Neural-network predictions (not calculations):

When a Sb₂S₃(100) (Pnma)/Ca₂Ta₂O₇(110) (Fd-3m) junction is calculated with ML-r²SCAN+rVV10 (remark: this method failed a lab check), the ideal work of separation (W_sep) is 0.46 J/m2.